Estimates, from a fitted model

compound | ML-estimated static dielectric constant
Sr2MgGe1.2Si0.8O7 8.5
Ca4La3PrO10 25.4
ZnICl 5.9
Ba4O10Y3Yb 21.5
ZnFeSiO4(OH) 10.9
ordered Ba0.75Sr0.25O 41.9
Yb2Mg0.95Mn0.05S4 11.5
CuZrSe3 20.1
PbTi0.2Hf0.8O3 115
SrZr(GeO3)3 9.9
Al1.52Bi0.48O3 12.6
NbTl3O6 32.8
LaNiB5O10 8.6
Sn3P4 23.7
Cs3RuF7 7.0
InGe8NS8 18.4